Properties predicted by machine learning.

ML-hybrid DFT (HSE06) run on monoclinic Ho(OH)2F [P21/m] finished: birefringence Δn = 0.053
ML-DFT (r2SCAN) run on rhombohedral Al3Ni4Zn [R-3m] finished: product of resistivity and electron mean free path along the most favourable axis = 7.5 ×10⁻¹⁶ Ω m²